Estimates, from a fitted model

# ML-estimated volume per atom [Å^3]; ML-estimated compression modulus [GPa]; ML-estimated Debye temperature θ_D [K]; ML-estimated formation enthalpy [eV/at.]; ML-estimated thermal conductivity λ [W/(m K)]
C1 F1 Na1 O3 Zn1 | 11.5, 69, 410, -2.0, 1.69
orthorhombic Cs2 Si12 Zn1 (space group #29) | 22, 63, 390, -0.07, 7.1
tetragonal F6 Mn1 Sr1 (space group #84) | 12.5, 55, 340, -3.2, 1.81
SrLi2MnSn2O8 | 11.2, 140, 510, -2.2, 2.26
C2 Ca1 F2 Ge2 | 15.5, 52, 300, -1.2, 4.53
K1 La1 Na1 O5 Ta1 | 15.5, 76, 350, -3.0, 1.53
C₁₆H₈BrI₄O₄Se₈ | 17.9, 11, 170, 0.02, 1.76
K4Na6PtS6 (space group P21/c) | 25, 28, 270, -1.2, 1.30
hexagonal F9 K3 Sb2 (space group #194) | 17.2, 22, 230, -2.7, 0.96
Hg1 I1 O4 | 15.6, 45, 180, -0.36, 1.45
Gd2 Mg1 Si2 | 22, 77, 350, -0.74, 6.3
Cs3LaSe2O8 | 20, 34, 230, -2.0, 1.01
Ag3SeI | 24, 44, 140, -0.19, 0.258
ZnCoH24Se2O20 | 9.4, 26, 350, -1.0, 1.25
Cd1 Fe2 Sc1 | 16.2, 100, 330, -0.15, 14.4
CdGe3H4N3ClO | 14.4, 29, 260, -0.47, 1.38